Machine-learning estimates, not calculations

bixbyite In2O3 [Ia-3], In vacancy beside Hf at an In site / ML-HSE06 / binding energy at E_F = mid-gap 0.49 eV